# Predictions of a model fitted to DFT for materials that may not exist (not calculations)

Task: estimate the ML-HSE06 result for monoclinic Ag₂Cd₄O₁₄Ra₉ (space group C2/m, #12).
Answer: ρ 8.05 g/cm^3

Q: What does ML-r²SCAN give for monoclinic Li₂MnO₆TiZr (space group P2₁/c, #14)?
A: The ρ is 4.37 g/cm^3.

Task: estimate the ML-PBEsol result for trigonal S₃Se₂Sn₁₅Te₁₀ (space group P3̄m1, #164).
Answer: ρ 6.40 g/cm^3

Q: What does ML-r²SCAN give for rhombohedral AsP₃Rh₄Y₂ (space group R3̄m, #166)?
A: The ρ is 7.71 g/cm^3.

Q: What does ML-r²SCAN give for tetragonal Ag₇AuCd₄O₁₆Si₄ (space group I4̄, #82)?
A: The ρ is 6.73 g/cm^3.

Task: estimate the ML-r²SCAN result for monoclinic Li₃NaO₆Pt₂ (space group C2/m, #12).
Answer: ρ 7.49 g/cm^3

Q: What does ML-r²SCAN give for monoclinic Co₃Ge₂Ti (space group C2/m, #12)?
A: The ρ is 8.04 g/cm^3.

Q: What does ML-r²SCAN give for rhombohedral C₈Cr₉Re₃ (space group R3̄m, #166)?
A: The ρ is 9.7 g/cm^3.